Estimates for ideal, clean interfaces

Q: What does ML-predicted r2SCAN+rVV10 give for the Al (111)/TaC (001) interface (remark: this method has passed no lab check, and failed one on pairs that react)?
A: The work of separation is 1.78 J/m².

Task: estimate the ML-predicted r2SCAN+rVV10 result for Bi2Ir2O7 (100) with a Cr5B3 (001) overlayer.
Answer: work of separation 4.14 J/m²

Q: What does ML-predicted r2SCAN+rVV10 give for La10Si8O3 (10-10) with a CoSn (0001) overlayer?
A: The work of separation is 2.93 J/m².

Q: What does ML-predicted r2SCAN+rVV10 give for Ba2ZnO3 (001) with an YPt3 (100) overlayer (remark: this method failed a lab check: work of separation)?
A: The work of separation is 1.36 J/m².

Task: estimate the ML-predicted r2SCAN+rVV10 result for Ti3Se4 (10-10) with a NiAl (110) overlayer.
Answer: work of separation 1.4 J/m²

Task: estimate the ML-predicted r2SCAN+rVV10 result for ThSe (100) with a FePd (001) overlayer.
Answer: work of separation 2.68 J/m²

Q: What does ML-predicted r2SCAN+rVV10 give for monoclinic HfO2 (10-1) with an Au (111) overlayer (remark: this method failed a lab check: work of separation)?
A: The work of separation is 0.89 J/m².

Q: What does ML-predicted r2SCAN+rVV10 give for TmAu (111) with a Ga (001) overlayer?
A: The work of separation is 2.38 J/m².

Q: What does ML-predicted r2SCAN+rVV10 give for Pr2O2S (0001) with a V2O5 (001) overlayer?
A: The work of separation is 0.96 J/m².

Task: estimate the ML-predicted r2SCAN+rVV10 result for KPrTe2 (10-14) with an AgInO2 (01-12) overlayer.
Answer: work of separation 0.83 J/m²

Task: estimate the ML-predicted r2SCAN+rVV10 result for Dy (10-10) with a Co2FeAl (110) overlayer.
Answer: work of separation 3.05 J/m²

Task: estimate the ML-predicted r2SCAN+rVV10 result for BaAgP (11-20) with a Na (110) overlayer (remark: this method failed a lab check: work of separation).
Answer: work of separation 0.73 J/m²

Task: estimate the ML-predicted r2SCAN+rVV10 result for Ta5Si3 (101) with a Ta5Ge3 (110) overlayer.
Answer: work of separation 4.51 J/m²

Task: estimate the ML-predicted r2SCAN+rVV10 result for TlBr (110) with a perovskite CaSnO3 (100) overlayer.
Answer: work of separation 0.9 J/m²

Task: estimate the ML-predicted r2SCAN+rVV10 result for CaCd2As2 (0001) with a Mo3Ge (111) overlayer (remark: this method failed a lab check: work of separation).
Answer: work of separation 2.11 J/m²

Q: What does ML-predicted r2SCAN+rVV10 give for NaHoS2 (10-14) with an InSb (110) overlayer?
A: The work of separation is 0.4 J/m².

Task: estimate the ML-predicted r2SCAN+rVV10 result for Ti2AlC (0001) with an AlB2-type YSi2 (11-20) overlayer.
Answer: work of separation 3.2 J/m²

Task: estimate the ML-predicted r2SCAN+rVV10 result for RbHoSe2 (10-14) with a RbLuO2 (10-14) overlayer.
Answer: work of separation 0.68 J/m²

Q: What does ML-predicted r2SCAN+rVV10 give for Cu3Au (100) with an InTe (111) overlayer?
A: The work of separation is 1.7 J/m².

Q: What does ML-predicted r2SCAN+rVV10 give for CdBr2 (0001) with a SiO2 (001) (I-42d) overlayer?
A: The work of separation is 0.48 J/m².

Q: What does ML-predicted r2SCAN+rVV10 give for Pm-3m VTc(110) on C2/m MnPS3(001) (remark: this method failed a lab check: work of separation)?
A: The work of separation is 2.09 J/m².

Q: What does ML-predicted r2SCAN+rVV10 give for P63/mmc Cd(10-10) on Pm-3m Ni3Si(110)?
A: The work of separation is 3.14 J/m².

Task: estimate the ML-predicted r2SCAN+rVV10 result for YCuS2 (100) with a SnF3 (100) overlayer.
Answer: work of separation 0.77 J/m²

Task: estimate the ML-predicted r2SCAN+rVV10 result for the Pb (111)/IrSi (011) interface (remark: this method has passed no lab check, and failed one on pairs that react).
Answer: work of separation 1.53 J/m²